These calculated values have been blurred a little, so none is exact

An Y–W defect pair (Y$_{Zr}$–W$_{Hf}$) in HZO [Pc, no. 7] (compositionally ordered alloy) was studied in approximate HSE, where its acceptor ionization energy (0/-1) equals 3.27 eV.